Estimates, from a fitted model

For each compound: ML-estimated volume per atom [Å³/atom]; ML-estimated thermal conductivity [W/(m K)]; ML-estimated linear thermal expansion coefficient [×10⁻⁶ K⁻¹]
SrAl$_{2}$As$_{2}$O$_{8}$F$_{2}$ | 12.08 2.4 8.8
Ni$_{2}$As | 12.21 14 14.6
CeBi2Au [P4/nmm] | 26.9 11 16.5
Ca$_{5}$V$_{2}$O$_{10}$ | 13.88 3.7 10.8
Sm$_{3}$BrN | 23.8 5.7 13.3
Cs$_{5}$As$_{19}$ [No. 87] | 34.0 1.0 27.8
RbBS$_{1.8}$Se$_{1.2}$ | 25.2 1.1 28.8
Sr$_{2}$Mg(AlO$_{3}$)$_{2}$ [No. 12] | 12.33 2.9 10.1
Cs$_{4}$Na$_{2}$YAl$_{2}$F$_{15}$ | 16.96 0.9 27.4
CaGeHPt | 16.40 15 14.9
Yb4Sb6Pd7 | 20.5 14 15.3
DySbAu | 23.7 1.8 13.3
Mg$_{2}$Fe$_{3}$Ge | 14.67 5.2 13.9
NaBe$_{2}$AlO$_{3}$F$_{2}$ [No. 5] | 10.06 4.6 13.2
CoH$_{6}$Os$_{3}$O$_{10}$ | 9.30 3.0 12.6
Ni$_{7}$Te$_{6}$S$_{18}$I$_{2}$ [No. 148] | 21.9 2.0 15.8
La$_{3}$Zn$_{2}$P$_{4}$Pd$_{2}$ | 20.8 5.2 12.8
Na$_{2}$CeSi$_{4}$ | 22.4 2.5 17.0
RbLi2Au17 [Fd-3m] | 18.05 57 16.1
MoH$_{8}$Br$_{3}$N$_{3}$O$_{3}$ | 13.35 1.2 31.4
Sr$_{2}$AgInB$_{4}$O$_{10}$ | 12.02 1.8 12.3
KGa$_{5}$S$_{8}$ | 22.8 1.6 12.0
Te$_{2}$Ga$_{2}$P$_{3}$ | 24.5 3.0 10.7
LiVCoO$_{4}$ | 10.55 2.7 14.0
RbGe$_{4}$O$_{2}$N$_{2}$H$_{3}$Se | 17.36 1.5 19.6
Tb2Ru3Si4 | 16.24 13 9.7
RbGaGeO$_{4}$ | 16.46 2.9 12.2
NdSiB$_{0.6}$Ga$_{0.4}$O$_{5}$ | 11.48 2.4 8.2
K$_{2}$Cr$_{2}$PdO$_{8}$ | 16.28 2.1 26.1
GdS$_{0.92}$Mo$_{0.08}$ClO$_{4}$ | 16.28 2.5 12.5
Ba$_{2}$MgAs$_{4}$H$_{6}$O$_{16}$ | 11.84 1.9 15.1
FeW$_{4}$ClO$_{10}$ | 13.14 3.8 6.5